# Output of a DFT surrogate for known or invented materials (not calculations)

With ML-r2SCAN, we obtain for LaMnSiP2 (space group I-4m2) a stiffness coefficient c66 of 51.1 GPa.